Source of all values: a machine-learned model estimating the named method's output, not calculations or measurements. Some random noise has been added.

We report the ML-estimated r²SCAN interface segregation energy (lowest-energy interface site minus semiconductor bulk site) for the Pt_i defect placed at the GdSi₂-on-Si(001) interface (remark: an idealized interface) as -3.4 eV.
ML-estimated r²SCAN | an interface between SiN₀.₅₂O₁.₂₂ and SiGe(001) containing a single gold interstitial (remark: an idealized interface; a learned potential made the glass) | segregation energy per dopant atom | -1.8 eV
The short answer is that the ML-estimated r²SCAN dopant segregation energy for a single iron interstitial where Al₀.₆Si₀.₄O₁.₇ meets Si(001) (remark: an idealized interface; a learned potential made the glass) is -0.26 eV.
Note that the ML-estimated r²SCAN segregation energy (negative when the best interface site is more stable than a site inside the semiconductor) for magnesium on a host lattice site where HfGe meets Ge(110) (remark: an idealized interface) is -1.6 eV.
At the ML-estimated r²SCAN level, the dopant segregation energy (best interface site relative to the semiconductor interior, negative if the interface is preferred) for an interstitial vanadium atom at the interface between HfGe (FeB type) and Si(111) (remark: an idealized interface) is -2.98 eV.
For the S_i defect at the junction of PtSn₂ (relaxed from COD 1539835) and Si(001) (remark: an idealized interface), the ML-estimated r²SCAN interfacial segregation energy is -2.0 eV.
